Cu3Au (111)/baddeleyite-type hafnium oxide (−111) interface
functional: ML-r2SCAN+rVV10 with HSE06 band edges
barrier height ΦBn: 2.1 eV